formula  space group  case  theory  remark  transition level above valence band (+1/0) [eV]
Ag2GaBS4  I-4  B vacancy  ML-r2SCAN with HSE06 band edges  further charges may be stable  0.63
MgTi2O2(PO4)2  P21/c  Al on Mg's site  ML-DFT-HSE06  further charges may be stable  3.99
AsSe2  C2  Br on Se's site  ML-r2SCAN+rVV10 with HSE06 band edges  further charges may be stable  1.05
Y3AlO6  Cmc21  Zr on Y's site  ML-DFT-HSE06  further charges may be stable  5.24